Machine-learning estimates for materials that may not exist (not calculations)

Compound & Method & Remark & Ideal work of separation [J/m2] \\
\hline
RuAl(110) on ZnO(11−20) (wurtzite structure) & ML-r²SCAN+rVV10 & this method failed a lab check & 1.82 \\